Estimates from a network trained on simulations for real and hypothetical materials.

ML-r2SCAN gives Eu2B5O9Cl (space group Pnn2) a speed of sound (transverse waves) of 3.43 km/s.